## Ge1 Ru1 Sr1 Zn1 (No. 129)
ML-r2SCAN meta-GGA results
reflectivity at the bottom of the spectral dip: 38 %

## Ba2 Ca3 Cd1 O6 (No. 122)
ML-r2SCAN+rVV10 and r2SCAN results
hole polaron effective mass: 6 m₀

## Sc2Pd4AuSi (Amm2)
ML-r2SCAN meta-GGA results
bulk modulus (K): 146 GPa

## C6H12F6N2OSi (No. 4)
ML-r2SCAN+rVV10 results
estimated direct band gap deformation potential ∂E_g,dir/∂ln V: 0.4 eV